Surrogate-model predictions

β-W(100) on a ferroelectric orthorhombic HfO2(100) substrate was studied in ML-estimated r²SCAN+rVV10 (remark: this method failed a lab check: work of separation), where its ideal work of separation equals 2.74 J/m2. P63/mmc TaS2(0001) on P6/mmm VB2(10-12) was studied in ML-estimated r²SCAN+rVV10, where its ideal work of separation equals 1.84 J/m2. Within ML-estimated r²SCAN+rVV10, NiSb2(010) on a monoclinic HfZrO4(102) [ferroelectric hafnia (210)] substrate (remark: this method failed a lab check: work of separation) is found to have an ideal work of separation of 0.62 J/m2. TmMg(110) on a hexagonal BN(0001) substrate was studied in ML-estimated r²SCAN+rVV10 (remark: this method failed a lab check: work of separation), where its ideal work of separation equals 0.54 J/m2. Ta2Se(001) on a LaSb(100) substrate was studied in ML-estimated r²SCAN+rVV10, where its ideal work of separation equals 0.59 J/m2. TaB(010) on a BAs(110) substrate was studied in ML-estimated r²SCAN+rVV10 (remark: this method failed a lab check: work of separation), where its ideal work of separation equals 3.6 J/m2. Pbcn W2C(101) on P-3m1 Li2CeN2(0001) was studied in ML-estimated r²SCAN+rVV10 (remark: this method failed a lab check: work of separation), where its ideal work of separation equals 2.24 J/m2. TaNi2(001) on a Li2Te(111) substrate was studied in ML-estimated r²SCAN+rVV10 (remark: this method failed a lab check: work of separation), where its ideal work of separation equals 1.22 J/m2. ScAlN2(010) [wurtzite (10-10)] on a SnO2(110) substrate was studied in ML-estimated r²SCAN+rVV10, where its ideal work of separation equals 1.75 J/m2. Within ML-estimated r²SCAN+rVV10, Fe3Al2Si4(010) on an YH2(110) substrate is found to have an ideal work of separation of 2.54 J/m2. Co(0001) in contact with TiB(101) was studied in ML-estimated r²SCAN+rVV10 (remark: this method has passed no lab check, and failed one on pairs that react), where its ideal work of separation equals 3.85 J/m2. HoTl(110) on a CsICl2(10-11) substrate was studied in ML-estimated r²SCAN+rVV10 (remark: this method failed a lab check: work of separation), where its ideal work of separation equals 2.11 J/m2. Within ML-estimated r²SCAN+rVV10, Pd3S(111) on a NbRu(111) substrate is found to have an ideal work of separation of 4.3 J/m2. Within ML-estimated r²SCAN+rVV10, ScB12(111) on a MoO3(100) substrate (remark: this method failed a lab check: work of separation) is found to have an ideal work of separation of 1.87 J/m2. Within ML-estimated r²SCAN+rVV10, LuNiSb(110) on a MgRh2O4(100) substrate is found to have an ideal work of separation of 3.58 J/m2. Within ML-estimated r²SCAN+rVV10, TiC(100) on a NiF2(100) substrate (remark: this method failed a lab check: work of separation) is found to have an ideal work of separation of 1.52 J/m2. Within ML-estimated r²SCAN+rVV10, I222 Ag2BaSnS4(010) on Pmn21 Cu2CdSiSe4(010) is found to have an ideal work of separation of 0.38 J/m2. SrGa4(112) on a Cu2GeTe3(010) substrate was studied in ML-estimated r²SCAN+rVV10, where its ideal work of separation equals 0.89 J/m2. P6/mmm NbB2(0001) on I4/mcm Ta2Ni(101) was studied in ML-estimated r²SCAN+rVV10, where its ideal work of separation equals 5.24 J/m2. W2B(101) on a Ti5Si3(10-11) substrate was studied in ML-estimated r²SCAN+rVV10, where its ideal work of separation equals 5.22 J/m2. Co2MnAl(110) on a V3Ge(110) substrate was studied in ML-estimated r²SCAN+rVV10, where its ideal work of separation equals 4.88 J/m2. Within ML-estimated r²SCAN+rVV10, Imma BaAg2(121) on Pmmn TaNi3(010) is found to have an ideal work of separation of 2.63 J/m2. cubic BN(110) on a MgF2(100) substrate was studied in ML-estimated r²SCAN+rVV10, where its ideal work of separation equals 0.68 J/m2. Within ML-estimated r²SCAN+rVV10, Zn(0001) in contact with B-terminated MgB2(10−14) (remark: this method has passed no lab check, and failed one on pairs that react) is found to have an ideal work of separation of 1.42 J/m2. LuMg(110) on a Sn(101) substrate was studied in ML-estimated r²SCAN+rVV10, where its ideal work of separation equals 2.13 J/m2. Within ML-estimated r²SCAN+rVV10, Er(10-11) on a PdAs2(100) substrate is found to have an ideal work of separation of 3.4 J/m2. Within ML-estimated r²SCAN+rVV10, Ir(110) on a Ni3Si(110) substrate is found to have an ideal work of separation of 5.62 J/m2. P63/mmc Ta4AlC3(0001) on P-3m1 CaMg2Sb2(10-11) was studied in ML-estimated r²SCAN+rVV10 (remark: this method failed a lab check: work of separation), where its ideal work of separation equals 1.83 J/m2. Within ML-estimated r²SCAN+rVV10, Cu2SnTe3(101) on a CaCrO4(100) substrate (remark: this method failed a lab check: work of separation) is found to have an ideal work of separation of 0.51 J/m2. Within ML-estimated r²SCAN+rVV10, PrB6(111) on an YRh2(111) substrate is found to have an ideal work of separation of 2.78 J/m2. Zn2SnO4(100) [spinel (110)] on a BeS(110) substrate was studied in ML-estimated r²SCAN+rVV10, where its ideal work of separation equals 1.47 J/m2. Within ML-estimated r²SCAN+rVV10, R-3 CaSnO3(0001) on P-3m1 Hf2N2S(0001) is found to have an ideal work of separation of 0.5 J/m2.